Compound  Space group  System  Functional  Remark  Result
monoclinic WTa2TiTl2O11  C2/c, #15  -  ML-r²SCAN+rVV10  -  bulk modulus 156 GPa
a-Si–Al–Sc–La–O–N (13.2 at.% Si, 10.1 at.% Al, 9.7 at.% Sc, 5.8 at.% La, 54.5 at.% O and 6.7 at.% N)  -  -  ML-HSE06  a learned potential made the glass  predicted bandgap energy with band tails included 4.71 eV
cubic neptunium manganese fluoride NpMnF6  Fm-3m, #225  -  ML-HSE06  -  ε∞ 2.11
largely disordered LaRu gate on alumina  -  -  ML-r²SCAN  a learned potential made the glass  unrelaxed interfacial separation energy per unit area 3.23 J/m²
tetragonal Pb2Pd2Cu21Be3Sr  P4/nmm, #129  -  ML-r²SCAN  -  predicted energy gap 0.00 eV
cubic HfCoCuSn intermetallic  F-43m, #216  (111) face  ML-r²SCAN  -  E_surf 1.57 J/m²
tetragonal Dy3Zn26Ga3Au18 intermetallic  P42/mnm, #136  -  ML-r²SCAN  -  shear modulus of elasticity 29.8 GPa
LaZn2PdB  P4/mmm  -  ML-r²SCAN  -  shear modulus of elasticity 39.0 GPa
a-Hf–Lu–Si–O (18.9 at.% Hf, 14.3 at.% Lu, 2.5 at.% Si and 64.3 at.% O)  -  -  ML-r²SCAN+rVV10  a learned potential made the glass  mass per unit volume 8.94 g/cm^3
nickel disilicide (111) on a vanadium aluminum carbide (0001) substrate  -  -  ML-r²SCAN+rVV10  this method failed a lab check  separation work 4.10 J/m²
monoclinic thallium molybdenum fluoride Tl2MoF5  C2/c, #15  (100) face  ML-r²SCAN+U  -  valence band maximum below the vacuum level 5.19 eV
tetragonal Ir3Mo4Cu2In3La3  I-4m2, #119  -  ML-r²SCAN  -  predicted energy gap 0.00 eV
orthorhombic HfC2N4  Fddd, #70  -  ML-HSE06  -  predicted energy gap 3.57 eV
lead(110)–1L lead iodide interface  -  -  ML-r²SCAN+rVV10 with HSE06 band edges  this method failed a lab check  barrier height ΦBn -0.28 eV
indium/F-terminated diamond(001) metal-semiconductor junction  -  -  ML-r²SCAN with HSE06 band edges  this method failed a lab check  barrier height ΦBn 1.14 eV
GdWGe  P4/nmm  -  ML-r²SCAN  -  plasma frequency ωp 3.46 eV